Ga6IrPd5 (Cmmm) by ML-DFT (r2SCAN) → daylight through a 10 nm film 38 %
Hf2Zr15In8Ge4Bi (R-3) by ML-DFT (r2SCAN) → daylight through a 10 nm film 23 %
HoMn4Sb12 (Im-3) by ML-DFT (r2SCAN) → daylight through a 10 nm film 16 %
La3Mg3Rh2Sr (Fm-3m) by ML-DFT (r2SCAN) → daylight through a 10 nm film 31 %